Calculated results with some random noise added

Within approximate HSE06 hybrid DFT, the vacancy–yttrium complex (v_O–Y_Zr) in ZrSiO₄ (zirconium orthosilicate) (I4₁/amd) is found to have a complex binding energy (Y_Zr⁻ + v_O²⁺ -> (Y_Zr-v_O)⁺, positive means attraction) of 1.2 eV.